At the ML-r2SCAN level, Au63Cu [Fmm2] shows a shear modulus G of 20 GPa.
At the ML-r2SCAN level, Y4C2As [Cmcm] shows a shear modulus G of 63 GPa.
According to ML-r2SCAN, Hf8Ir2Ru3Au11 [R-3m] has a shear modulus G of 53 GPa.
According to ML-r2SCAN, Th13Nb14Re7N35 [P-6m2] has a shear modulus G of 140 GPa.
According to ML-r2SCAN, Ho2MgZn4InPt4 [Cm] has a shear modulus G of 33 GPa.
According to ML-r2SCAN, Ba3Sc2NbHW2C6 [R-3m] has a shear modulus G of 55 GPa.
At the ML-r2SCAN level, Y3Mg3Co4Cu3Sn5 [P-62m] shows a shear modulus G of 45 GPa.
At the ML-r2SCAN+U level, NiCa3O4 [Pm] shows a shear modulus G of 70 GPa.
At the ML-r2SCAN level, Mg3Rh2Ag [P4/mmm] shows a shear modulus G of 53 GPa.
According to ML-r2SCAN, Ta8Ti2SnRuO17 [P63/mmc] has a shear modulus G of 97 GPa.
At the ML-r2SCAN level, YInSe2 [R-3m] shows a shear modulus G of 23 GPa.
According to ML-r2SCAN, NbRh5Au2 [I4/mmm] has a shear modulus G of 96 GPa.
At the ML-PBEsol level, LaCoGaN [P4/nmm] shows a shear modulus G of 54 GPa.
At the ML-r2SCAN level, Cu2As7 [C2/m] shows a shear modulus G of 33 GPa.
At the ML-r2SCAN+U level, Mn3Nb(PO4)4 [P1] shows a shear modulus G of 37 GPa.
According to ML-r2SCAN, Ba4Ca2Zn2Re6O25 [Pnma] has a shear modulus G of 59 GPa.